Q: What does ML-r²SCAN+rVV10 give for RbSmS$_{2}$ (0001) covered by praseodymium nitride (100) (remark: this method failed a lab check)?
A: The work of separation is 0.22 J/m².

Q: What does ML-r²SCAN+rVV10 give for barium stannate (110) covered by Si$_{3}$Ge (112) [diamond structure (110)] (remark: this method failed a lab check)?
A: The work of separation is 2.31 J/m².